Output of a DFT surrogate (not first-principles results):

ML-r2SCAN meta-GGA predicts that tetragonal CdMg2Na2Te3S in #107 (T = 300 K) has an isotopically pure lattice thermal conductivity of 0.77 W/(m K). ML-r2SCAN meta-GGA predicts that monoclinic Ta3Cs2Te6 in #12 has a resistivity at 300 K of 248 μΩ cm. ML-DFT-LDA gives a (11-1) slab of monoclinic Zr5ScMg6N12 in #13 a surface energy of 1.33 J/m². ML-r2SCAN+rVV10 predicts that amorphous germanium-tellurium-selenium-sulfur (38 at.% Ge, 25 at.% Te, 19 at.% Se and 18 at.% S) (remark: a learned potential made the glass) has a Young's modulus of 22.4 GPa. ML-r2SCAN meta-GGA gives amorphous Fe48Hf31Ta21 (remark: a learned potential made the glass) a density of 12.67 g/cm³. ML-r2SCAN with HSE06 band edges predicts that a vacancy on the silver sublattice in monoclinic CdAg4Si2S7 in #9 (at the chemical potential limit most favorable to the defect) (remark: further charges may be stable) has a formation energy with Fermi level in mid gap of -0.20 eV. ML-r2SCAN+rVV10 gives a (110) slab of tetragonal SnZnLi2Te4 in #128 a surface energy of 0.34 J/m². ML-r2SCAN meta-GGA predicts that orthorhombic FeNa2GeSe4 in #31 has a mean electron mass of 2.15 electron masses. ML-r2SCAN+U+rVV10 predicts that monoclinic Mn5HgCl12 in #12 has a bulk modulus of 23.8 GPa. ML-r2SCAN meta-GGA predicts that orthorhombic Al4GeS2 in #63 has a shear modulus of 28.7 GPa. ML-r2SCAN+rVV10 predicts that C10H11BrClSbO3 in P21 has a mean electron mass of 4.9 electron masses. ML-r2SCAN meta-GGA gives a (2-1-11) slab of trigonal Cr9Si7 in #149 a work function of 4.48 eV.